Cs2Be3S4 (Ibam)
functional: ML-r2SCAN
phonon free energy F_ph(298 K): 7 meV per atom

ZnPdBi (F-43m)
functional: ML-r2SCAN
estimated band gap with SOC: 0.00 eV